Calculated results with some random noise added

crystal  symmetry  case  functional  remark  result
monoclinic HfO2  -  sulfur at an oxygen site paired with tantalum on the hafnium site  approximate HSE06  a level of S_O–Ta_Hf may be missing  +3/+1 thermodynamic level (from VBM) 1.46 eV
Hf0.5Zr0.5O2 in hafnia's polar orthorhombic form, with Hf and Zr in alternate (001) planes  -  empty O lattice site with an empty O lattice site as its nearest neighbour  approximate HSE06  -  energy of the -2/-4 transition above the valence band top 5.22 eV
α-Al2O3  R-3c  Ga on Al's site next to interstitial O  approximate HSE06  the host may rearrange around Ga_Al–O_i(+2)  +2/+1 thermodynamic level (from VBM) 0.19 eV
4H-SiC  -  nearest-neighbour pair of a single Be atom replacing Si and one Cl atom in place of a host C atom  approximate HSE06  -  0/-1 level relative to the VBM 2.67 eV